| formula | space group | case | theory | result |
|---|---|---|---|---|
| CaHg2Se3 | Imm2 | (110) surface | an ML model of the study of adsorption in HSE06 (starting from r2SCAN+rVV10's structures) | oxygen adsorption energy calculated with the HSE06 hybrid functional 2.13 eV |
| BaCoGe | P4/nmm | (201) face | ML-RPBE | RPBE adsorption energy of N -0.23 eV |
| NiP$_{4}$Si$_{2}$Sn | I-4 | (100) face | ML-r²SCAN | r2SCAN-calculated hydrogen adsorption energy ΔE_H -0.48 eV |
| Mg$_{3}$Rh$_{4}$Sc | R-3m | (11-26) face | ML-RPBE | RPBE adsorption energy of S -2.27 eV |